Surrogate-model predictions:

Within ML-HSE06 + spin-orbit coupling, the In$_{0.4375}$Al$_{0.5625}$As$_{0.5625}$P$_{0.4375}$/AlSb heterojunction grown on InP(001) (remark: this method failed a lab check) is found to have a valence band offset E$_{v}$(In$_{0.4375}$Al$_{0.5625}$As$_{0.5625}$P$_{0.4375}$) − E$_{v}$(AlSb) of -0.9 eV.
The (101) facet of Hf$_{3}$TaRh (I4mm) was studied in ML-r²SCAN, where its work function φ equals 3.7 eV.
Within ML-r²SCAN, Rh2Ge on Ge(111) is found to have an interfacial energy per unit area (γ$_{int}$) of 0.4 J/m^2.
The Sr_Pd–Pd_Sr double antisite in VPd$_{6}$Sr (P4/mmm) (charge: 0) was studied in ML-r²SCAN, where its energy required to interchange two atoms on nearby lattice sites equals 2.2 eV.